According to ML-r2SCAN meta-GGA, glassy Ta–Si–O–N (27 at.% Ta, 4 at.% Si, 55.9 at.% O and 13.1 at.% N) (remark: a learned potential made the glass) has a static k value of 18.5.
At the ML-r2SCAN meta-GGA level, glassy Si–P–Na–Ba–O (21.4 at.% Si, 8.1 at.% P, 2.7 at.% Na, 1.7 at.% Ba and 66.1 at.% O) (remark: a learned potential made the glass) shows a static k value of 4.80.
At the ML-r2SCAN meta-GGA level, glassy Hf–Zr–O–N (31.5 at.% Hf, 6.9 at.% Zr, 30.8 at.% O and 30.8 at.% N) (remark: a learned potential made the glass) shows a static k value of 26.2.
According to ML-r2SCAN meta-GGA, glassy Zr–Ti–Hf–O (23.7 at.% Zr, 5 at.% Ti, 4.7 at.% Hf and 66.7 at.% O) (remark: a learned potential made the glass) has a static k value of 23.8.
According to ML-r2SCAN meta-GGA, glassy Zn–In–W–O (16.1 at.% Zn, 14.2 at.% In, 8.1 at.% W and 61.6 at.% O) (remark: a learned potential made the glass) has a static k value of 15.7.
According to ML-r2SCAN meta-GGA, glassy NbSiTe (atomic ratio Nb:Si:Te = 44:42:14) (remark: a learned potential made the glass) has a static k value of 18.1.
According to ML-r2SCAN meta-GGA, glassy Zr–Si–O (25 at.% Zr, 8.3 at.% Si and 66.7 at.% O) (remark: a learned potential made the glass) has a static k value of 17.3.
According to ML-r2SCAN meta-GGA, glassy Ti–Al–O (23.9 at.% Ti, 11.3 at.% Al and 64.8 at.% O) (remark: a learned potential made the glass) has a static k value of 22.0.
According to ML-r2SCAN meta-GGA, amorphous Zr75Mo22Zn3 oxide (remark: a learned potential made the glass) has a static k value of 21.4.
According to ML-r2SCAN meta-GGA, glassy Ge–Si–O (24.7 at.% Ge, 8.7 at.% Si and 66.7 at.% O) (remark: a learned potential made the glass) has a static k value of 5.05.
According to ML-r2SCAN meta-GGA, amorphous Si92Sc8 oxynitride with 81% N (remark: a learned potential made the glass) has a static k value of 8.8.
At the ML-r2SCAN meta-GGA level, amorphous B43Si31Ge26 oxide (remark: a learned potential made the glass) shows a static k value of 4.11.
At the ML-r2SCAN meta-GGA level, glassy B–Ga–Zn–O (31.8 at.% B, 5.3 at.% Ga, 3.7 at.% Zn and 59.3 at.% O) (remark: a learned potential made the glass) shows a static k value of 4.94.
According to ML-r2SCAN meta-GGA, glassy HfInTe3 (remark: a learned potential made the glass) has a static k value of 23.1.
At the ML-r2SCAN meta-GGA level, glassy La–Y–O–N (27.7 at.% La, 17.7 at.% Y, 27.9 at.% O and 26.8 at.% N) (remark: a learned potential made the glass) shows a static k value of 26.1.
According to ML-r2SCAN meta-GGA, amorphous Ni95Si5 oxynitride with 50% N (remark: a learned potential made the glass) has a static k value of 14.8.
According to ML-r2SCAN meta-GGA, glassy Al–Hf–Nb–O (19.8 at.% Al, 7.8 at.% Hf, 7.8 at.% Nb and 64.7 at.% O) (remark: a learned potential made the glass) has a static k value of 14.0.
According to ML-r2SCAN meta-GGA, amorphous Zn77Ta11Hf9Sn3 oxide (remark: a learned potential made the glass) has a static k value of 15.5.
According to ML-r2SCAN meta-GGA, amorphous Zr92Y8 oxynitride with 50% N (remark: a learned potential made the glass) has a static k value of 28.8.
At the ML-r2SCAN meta-GGA level, glassy In–Sn–Si–O (30.8 at.% In, 5 at.% Sn, 2.7 at.% Si and 61.5 at.% O) (remark: a learned potential made the glass) shows a static k value of 15.3.
At the ML-r2SCAN meta-GGA level, amorphous Ge16As17Te61Se6 (remark: a learned potential made the glass) shows a static k value of 23.1.
At the ML-r2SCAN meta-GGA level, glassy Si–Al–Zr–Ca–O–N (21.5 at.% Si, 12.3 at.% Al, 3.2 at.% Zr, 2.8 at.% Ca, 39.1 at.% O and 21.1 at.% N) (remark: a learned potential made the glass) shows a static k value of 8.7.
According to ML-r2SCAN meta-GGA, glassy Bi–W–Al–Te–O (21 at.% Bi, 6 at.% W, 4.6 at.% Al, 3.9 at.% Te and 64.4 at.% O) (remark: a learned potential made the glass) has a static k value of 21.5.
At the ML-r2SCAN meta-GGA level, glassy Ta–Si–Sr–O (26.57 at.% Ta, 1.75 at.% Si, 0.88 at.% Sr and 70.8 at.% O) (remark: a learned potential made the glass) shows a static k value of 17.5.
According to ML-r2SCAN meta-GGA, glassy Si–Hf–Zr–Al–O (16.2 at.% Si, 8.8 at.% Hf, 6.7 at.% Zr, 2 at.% Al and 66.3 at.% O) (remark: a learned potential made the glass) has a static k value of 9.5.
At the ML-r2SCAN meta-GGA level, amorphous Sc68Fe32 oxide (remark: a learned potential made the glass) shows a static k value of 19.3.
At the ML-r2SCAN meta-GGA level, glassy SrInAlS (atomic ratio Sr:In:Al:S = 45:24:5:26) (remark: a learned potential made the glass) shows a static k value of 16.5.
According to ML-r2SCAN meta-GGA, amorphous Si81Sr19 oxynitride with 59% N (remark: a learned potential made the glass) has a static k value of 8.7.
At the ML-r2SCAN meta-GGA level, glassy Hf–W–O–N (27.3 at.% Hf, 6 at.% W, 54.7 at.% O and 12 at.% N) (remark: a learned potential made the glass) shows a static k value of 19.8.
At the ML-r2SCAN meta-GGA level, glassy Si–B–O–N (28 at.% Si, 9.3 at.% B, 48.3 at.% O and 14.4 at.% N) (remark: a learned potential made the glass) shows a static k value of 4.42.
At the ML-r2SCAN meta-GGA level, amorphous Zr54Si46 oxynitride with 72% N (remark: a learned potential made the glass) shows a static k value of 19.3.
At the ML-r2SCAN meta-GGA level, glassy B:H (67 at.% B and 33 at.% H, mass density 1.797 g cm⁻³) (remark: a learned potential made the glass) shows a static k value of 8.8.